A fitted model's guesses for materials that may not exist:

Formula & Theory & Remark & Result \\
\hline
junction between LaSc$_{0.25}$Al$_{0.75}$O$_3$ and CaTiO$_3$ (substrate: KTaO$_3$(001)) & an ML model of a dielectric-dependent hybrid with spin–orbit coupling & this method failed a lab check & conduction-band edge of CaTiO$_3$ above that of LaAl$_{0.75}$Sc$_{0.25}$O$_3$ -2.12 eV \\
Sr0.5Pb0.5TiO3/Y0.5Bi0.5Al0.25Sc0.75O3 on KNbO3(001) & an ML model of a dielectric-dependent hybrid with spin–orbit coupling & this method failed a lab check & conduction-band edge of Y$_{0.5}$Bi$_{0.5}$Al$_{0.25}$Sc$_{0.75}$O$_3$ above that of Sr$_{0.5}$Pb$_{0.5}$TiO$_3$ 1.44 eV \\
junction between K$_{0.5}$Na$_{0.5}$Ta$_{0.5}$Nb$_{0.5}$O$_3$ and BaTiO$_3$ (substrate: SrSnO$_3$(001)) & an ML model of a dielectric-dependent hybrid with spin–orbit coupling & this method failed a lab check & conduction-band edge of BaTiO$_3$ above that of K$_{0.5}$Na$_{0.5}$Ta$_{0.5}$Nb$_{0.5}$O$_3$ 0.05 eV \\
junction between SrTiO$_3$ and CaGe$_{0.25}$Sn$_{0.75}$O$_3$ (substrate: LSAT(001)) & an ML model of a dielectric-dependent hybrid with spin–orbit coupling & this method failed a lab check & conduction-band edge of CaSn$_{0.75}$Ge$_{0.25}$O$_3$ above that of SrTiO$_3$ 0.62 eV \\
junction between BaTiO$_3$ and Ag$_{0.5}$K$_{0.5}$NbO$_3$ (substrate: Ba$_{0.5}$Ca$_{0.5}$TiO$_3$(001)) & an ML model of a dielectric-dependent hybrid with spin–orbit coupling & this method failed a lab check & conduction-band edge of K$_{0.5}$Ag$_{0.5}$NbO$_3$ above that of BaTiO$_3$ -0.42 eV \\
junction between LaInO$_3$ and AgNbO$_3$ (substrate: PbZr$_{0.75}$Ti$_{0.25}$O$_3$(001)) & an ML model of a dielectric-dependent hybrid with spin–orbit coupling & this method failed a lab check & conduction-band edge of AgNbO$_3$ above that of LaInO$_3$ -1.99 eV \\
junction between β-Ga$_{0.75}$Al$_{1.25}$O$_3$ and β-Al$_{1.25}$In$_{0.25}$Ga$_{0.5}$O$_3$ (substrate: β-Al$_{1.5}$Ga$_{0.5}$O$_3$(−201)) & an ML model of a dielectric-dependent hybrid with spin–orbit coupling & this method failed a lab check & conduction-band edge of β-Al$_{1.25}$In$_{0.25}$Ga$_{0.5}$O$_3$ above that of β-Al$_{1.25}$Ga$_{0.75}$O$_3$ -0.39 eV \\
junction between SrZrO$_3$ and KNb$_{0.5}$Ta$_{0.5}$O$_3$ (substrate: SrHf$_{0.5}$Ti$_{0.5}$O$_3$(001)) & an ML model of a dielectric-dependent hybrid with spin–orbit coupling & this method failed a lab check & conduction-band edge of KTa$_{0.5}$Nb$_{0.5}$O$_3$ above that of SrZrO$_3$ -2.23 eV \\